Surrogate-model predictions (not simulated directly).

At the ML-r2SCAN+rVV10 with HSE06 band edges level, ML WS2 on a HfTe2 electrode (remark: this method failed a lab check) shows an electron barrier of 1.06 eV. According to ML-r2SCAN+rVV10 with HSE06 band edges, ML GeS on a Ga(010) electrode (remark: this method failed a lab check) has an electron barrier of 1.03 eV. According to ML-r2SCAN+rVV10 with HSE06 band edges, ML ZrNCl on a graphite electrode (remark: this method failed a lab check) has an electron barrier of 0.24 eV. According to ML-r2SCAN+rVV10 with HSE06 band edges, monolayer phosphorene on CoSi2(111) (remark: this method failed a lab check) has an electron barrier of 0.56 eV. According to ML-r2SCAN+rVV10 with HSE06 band edges, ML Bi2Te3 on a Ca2N electrode (remark: this method failed a lab check) has an electron barrier of -0.77 eV. At the ML-r2SCAN+rVV10 with HSE06 band edges level, ML PtS2 on a Ru(11-20) electrode (remark: this method failed a lab check) shows an electron barrier of 1.82 eV. At the ML-r2SCAN+rVV10 with HSE06 band edges level, ML PbI2 on a NiSi2(110) electrode (remark: this method failed a lab check) shows an electron barrier of 0.31 eV. According to ML-r2SCAN+rVV10 with HSE06 band edges, ML WSi2N4 on a Hf(0001) electrode (remark: this method failed a lab check) has an electron barrier of 0.80 eV. According to ML-r2SCAN+rVV10 with HSE06 band edges, monolayer α-In2Se3 (octahedral In down) on Bi(0001) (remark: this method failed a lab check) has an electron barrier of -0.43 eV. According to ML-r2SCAN+rVV10 with HSE06 band edges, ML Bi2Te3 on a VTe2 electrode (remark: this method failed a lab check) has an electron barrier of -0.18 eV. According to ML-r2SCAN+rVV10 with HSE06 band edges, monolayer InSe on RuAl(110) (remark: this method failed a lab check) has an electron barrier of 0.84 eV. At the ML-r2SCAN+rVV10 with HSE06 band edges level, ML GaTe on a Pb(110) electrode (remark: this method failed a lab check) shows an electron barrier of 0.43 eV. According to ML-r2SCAN+rVV10 with HSE06 band edges, monolayer BiOI on NiTe2 (remark: this method failed a lab check) has an electron barrier of -0.15 eV. According to ML-r2SCAN+rVV10 with HSE06 band edges, ML PtSe2 on a Tl(0001) electrode (remark: this method failed a lab check) has an electron barrier of 0.59 eV. At the ML-r2SCAN+rVV10 with HSE06 band edges level, ML Bi2Se3 on a NiSi2(110) electrode (remark: this method failed a lab check) shows an electron barrier of -0.69 eV. According to ML-r2SCAN+rVV10 with HSE06 band edges, ML PtS2 on a VSe2 electrode (remark: this method failed a lab check) has an electron barrier of 0.94 eV. According to ML-r2SCAN+rVV10 with HSE06 band edges, monolayer Bi2Se3 on Ti3C2Cl2 (remark: this method failed a lab check) has an electron barrier of -0.62 eV. According to ML-r2SCAN+rVV10 with HSE06 band edges, ML MoSi2N4 on a Td-WTe2 electrode (remark: this method failed a lab check) has an electron barrier of 0.95 eV. At the ML-r2SCAN+rVV10 with HSE06 band edges level, ML MoSi2N4 on a graphite electrode (remark: this method failed a lab check) shows an electron barrier of 0.98 eV. According to ML-r2SCAN+rVV10 with HSE06 band edges, ML ZrNCl on a Zn(0001) electrode (remark: this method failed a lab check) has an electron barrier of 0.20 eV. At the ML-r2SCAN+rVV10 with HSE06 band edges level, monolayer ZrSe2 on Y(10-10) (remark: this method failed a lab check) shows an electron barrier of 0.33 eV. According to ML-r2SCAN+rVV10 with HSE06 band edges, ML MoSSe (Se side down) on a Cd(10-10) electrode (remark: this method failed a lab check) has an electron barrier of 0.68 eV. At the ML-r2SCAN+rVV10 with HSE06 band edges level, ML HfS2 on a Sc(10-10) electrode (remark: this method failed a lab check) shows an electron barrier of 0.46 eV. At the ML-r2SCAN+rVV10 with HSE06 band edges level, ML PtTe2 on a Pt(110) electrode (remark: this method failed a lab check) shows an electron barrier of 1.02 eV. At the ML-r2SCAN+rVV10 with HSE06 band edges level, monolayer WSe2 on Ni(110) (remark: this method failed a lab check) shows an electron barrier of 0.79 eV. According to ML-r2SCAN+rVV10 with HSE06 band edges, ML ZrNCl on a Fe(100) electrode (remark: this method failed a lab check) has an electron barrier of -0.09 eV. According to ML-r2SCAN+rVV10 with HSE06 band edges, ML MoSi2N4 on a Fe(110) electrode (remark: this method failed a lab check) has an electron barrier of 0.33 eV. At the ML-r2SCAN+rVV10 with HSE06 band edges level, ML SnSe2 on a Sb(0001) electrode (remark: this method failed a lab check) shows an electron barrier of 0.13 eV. According to ML-r2SCAN+rVV10 with HSE06 band edges, ML SnO on a HfTe2 electrode (remark: this method failed a lab check) has an electron barrier of 2.63 eV. According to ML-r2SCAN+rVV10 with HSE06 band edges, monolayer Bi2Te3 on NiAl(110) (remark: this method failed a lab check) has an electron barrier of -0.73 eV. According to ML-r2SCAN+rVV10 with HSE06 band edges, ML PtS2 on a WSi2(110) electrode (remark: this method failed a lab check) has an electron barrier of 1.09 eV. At the ML-r2SCAN+rVV10 with HSE06 band edges level, monolayer MoSi2N4 on NiAl(110) (remark: this method failed a lab check) shows an electron barrier of 1.02 eV.